# Approximate values from a learned model for real and hypothetical materials

## IrRh₄CuIn₂ [P4/mmm, no. 123]
ML-r2SCAN results
largest spin moment within a sphere: 0.49 μB

## Nd₁₂Mn₂Cu₃Pd₁₁ [R-3m, no. 166]
ML-r2SCAN results
remark: 4f moments left out
largest spin moment within a sphere: 4.15 μB

## U4In4Ga8Si [P2/c]
ML-r2SCAN results
largest spin moment within a sphere: 2.25 μB

## VAlAsO [P4/nmm, no. 129]
ML-r2SCAN results
largest spin moment within a sphere: 1.73 μB

## FeTi₃Nb₂O₁₂ [R3c, no. 161]
ML-r²SCAN+U results
largest spin moment within a sphere: 3.52 μB

## CuSc₂O₄ [I4₁/amd, no. 141]
ML-r²SCAN+U results
largest spin moment within a sphere: 0.66 μB

## In₂CoTe₆ [P-31m, no. 162]
ML-r²SCAN+rVV10 results
largest spin moment within a sphere: 0.67 μB

## Cu₃ZnGd₄O₁₂ [R-3, no. 148]
ML-r²SCAN+U results
largest spin moment within a sphere: 6.97 μB

## Ti₃FeTa₁₂ [P4/mmm, no. 123]
ML-r2SCAN results
largest spin moment within a sphere: 2.25 μB

## Tb2Ni2Zn [Immm]
ML-r2SCAN results
remark: 4f moments left out
largest spin moment within a sphere: 0.17 μB

## MgPtCuAu [Pmmm, no. 47]
ML-r2SCAN results
largest spin moment within a sphere: 0.32 μB

## InZr₂V₂S₈ [Imm2, no. 44]
ML-r2SCAN results
largest spin moment within a sphere: 1.88 μB

## Fe₁₀As₃POs [Pnma, no. 62]
ML-r2SCAN results
largest spin moment within a sphere: 2.88 μB

## BiGa₂IrPd₈ [Cmmm, no. 65]
ML-r2SCAN results
largest spin moment within a sphere: 0.48 μB

## Mn₄CoFe₃Ge₄ [Pm, no. 6]
ML-r2SCAN results
largest spin moment within a sphere: 3.57 μB

## CrZnPt [C2/m, no. 12]
ML-r2SCAN results
largest spin moment within a sphere: 3.14 μB

## Ti₂VGa₄As₄ [Pm, no. 6]
ML-r2SCAN results
largest spin moment within a sphere: 1.52 μB

## CaCrFeSb₂ [I-4m2, no. 119]
ML-r2SCAN results
largest spin moment within a sphere: 3.40 μB

## CrHfAlB₂ [Pc, no. 7]
ML-r2SCAN results
largest spin moment within a sphere: 1.16 μB

## TlMnTe2 [P-3m1]
ML-r2SCAN results
largest spin moment within a sphere: 4.26 μB

## BaNiAuF₇ [P2₁, no. 4]
ML-r²SCAN+U results
largest spin moment within a sphere: 1.69 μB

## CH₇BrCuN₂O₆ [Pnma, no. 62]
ML-r²SCAN+U+rVV10 results
largest spin moment within a sphere: 0.68 μB

## MoRhPt [I4mm, no. 107]
ML-r2SCAN results
largest spin moment within a sphere: 0.39 μB

## ZnMnWO₆ [P4₂nm, no. 102]
ML-r²SCAN+U results
largest spin moment within a sphere: 2.61 μB

## VZn₁₂SeS₂ [P4/mmm, no. 123]
ML-r2SCAN results
largest spin moment within a sphere: 1.79 μB

## Cu₂W₂O₇ [C2/m, no. 12]
ML-r2SCAN results
largest spin moment within a sphere: 0.48 μB

## La4Cu4GePb2O16 [P-1]
ML-r²SCAN+U results
largest spin moment within a sphere: 0.67 μB

## Re2SF12 [P21/m]
ML-r²SCAN+rVV10 results
largest spin moment within a sphere: 1.04 μB

## ZnMnP2O7 [P-1]
ML-r²SCAN+U results
largest spin moment within a sphere: 4.27 μB

## Sc₃CoGe₃ [C2/m, no. 12]
ML-r2SCAN results
largest spin moment within a sphere: 1.00 μB

## Mn₂MoS₆ [C2/m, no. 12]
ML-r²SCAN+U+rVV10 results
largest spin moment within a sphere: 2.98 μB

## Mg₂V₃Hg₂BiO₁₂ [R3, no. 146]
ML-r²SCAN+U results
largest spin moment within a sphere: 0.64 μB